Learned estimates of DFT results (not first-principles results).

When the Tl (0001)–Sr-terminated SrHfO$_3$ (101) (orthorhombic perovskite type) interface is calculated with ML-r2SCAN+rVV10 (remark: this method failed a lab check), the work of separation is 0.60 J/m². We ran ML-r2SCAN+rVV10 with HSE06 band edges on the cubic VH$_2$ (110)/tetragonal PbClF (001) interface (remark: this method failed a lab check) and found that its electron barrier is 0.37 eV. We ran ML-r2SCAN+rVV10 on the Cr (110)–BeAl$_2$O$_4$ (100) (olivine type) interface (remark: this method failed a lab check) and found that its work of separation is 1.92 J/m². When the point defect V$_{\mathrm{Sc}}^{0}$ in Hf$_2$ScAs$_3$ [C2/m] (Sc-rich conditions) is calculated with ML-r2SCAN, the defect formation energy is 2.76 eV. We ran ML-r2SCAN+rVV10 on TiHfO$_2$S$_2$ [P2$_1$] and found that its shear modulus is 67 GPa. When the BaSe (211) surface [Fm$\bar{3}$m] is calculated with ML-r2SCAN+rVV10, the ionization energy is 4.33 eV. We ran ML-r2SCAN on the (131) surface of Sc2CoGe6 [Amm2] and found that its surface energy is 1.10 J/m2. When the point defect V$_{\mathrm{O}}^{0}$ in C$_{14}$H$_{14}$INO [P2$_1$] (O-rich conditions) is calculated with ML-HSE06, the defect formation energy is 2.90 eV. When P42/mnm MoO2(100) on R-3m Ba3V2O8(0001) is calculated with ML-r2SCAN+rVV10 with HSE06 band edges (remark: this method failed a lab check), the electron barrier is 4.44 eV. When the CoGa$_5$Y (111) surface [Pm$\bar{3}$m] is calculated with ML-r2SCAN, the work function is 4.10 eV. When Cd$_2$IBr$_3$ [C222] is calculated with ML-r2SCAN+rVV10, the predicted band gap is 2.77 eV. We ran ML-r2SCAN+rVV10 on AgIBr [P$\bar{1}$] and found that its predicted band gap is 0.66 eV.